Surrogate-model predictions.

| formula | theory | interfacial distance [Å] |
|---|---|---|
| film of Os(0001) on RuSi(110) | ML-r2SCAN+rVV10 | 2.1 |
| film of Co(0001) on Sb2O3(100) | ML-r2SCAN+rVV10 | 2.2 |
| Pt3Sn(111) on LiNbO3(11−20) (lithium niobate structure) | ML-r2SCAN+rVV10 | 2.0 |
| Pt(111) on Y2Si2O7(111) (thortveitite structure) | ML-r2SCAN+rVV10 | 2.0 |
| film of Y(0001) on WO2(111) | ML-r2SCAN+rVV10 | 1.3 |
| film of Cu3Au(111) on Pd-terminated PdCoO2(0001) | ML-r2SCAN+rVV10 | 2.2 |
| film of Li(110) on Mo2N(001) | ML-r2SCAN+rVV10 | 2.0 |
| film of Ba(110) on NaTaO3(010) | ML-r2SCAN+rVV10 | 1.7 |
| film of Ta(110) on CoSi2(111) | ML-r2SCAN+rVV10 | 2.0 |
| film of Al(111) on polar orthorhombic hafnia-type ZrO2(100) | ML-r2SCAN+rVV10 | 1.7 |
| film of Rh(111) on CaF2(111) | ML-r2SCAN+rVV10 | 2.4 |
| film of V(110) on YPO4(100) | ML-r2SCAN+rVV10 | 1.8 |